# Machine-learning estimates for possibly hypothetical materials (not calculations)

When the InSbS3(001) [Pnma]/BaO(100) [Fm-3m] heterointerface is calculated with ML-r2SCAN+rVV10 with HSE06 band edges, the valence offset (film less substrate) is -1.41 eV.
We ran ML-r2SCAN+rVV10 with HSE06 band edges on R3m BaTiO3(11-20) on Amm2 BaTiO3(010) and found that its valence offset (film less substrate) is -0.06 eV.
When the Sr3As4(010) [Fdd2]/Cu2ZnSnS4(100) [I-4] heterointerface is calculated with ML-r2SCAN+rVV10 with HSE06 band edges, the valence offset (film less substrate) is 0.37 eV.
We ran ML-r2SCAN+rVV10 with HSE06 band edges on P3221 SiO2(01-11) on Pm-3m BaSnO3(100) and found that its valence offset (film less substrate) is -1.32 eV.
We ran ML-r2SCAN+rVV10 with HSE06 band edges on the RbCaF3(110) [Pm-3m]/Ba3Nb2O8(0001) [R-3m] heterointerface and found that its valence offset (film less substrate) is -2.84 eV.
We ran ML-r2SCAN+rVV10 with HSE06 band edges on the SrS(100) [Fm-3m]/BP(110) [F-43m] heterointerface and found that its valence offset (film less substrate) is -0.22 eV.
We ran ML-r2SCAN+rVV10 with HSE06 band edges on Cmc21 BaZnF4(010) on R-3c Al2O3(0001) and found that its valence offset (film less substrate) is -1.92 eV.
We ran ML-r2SCAN+rVV10 with HSE06 band edges on the ZnS(110) [F-43m]/Ba3P14(010) [P21/c] heterointerface, coincidence cell 2 and found that its valence offset (film less substrate) is -0.43 eV.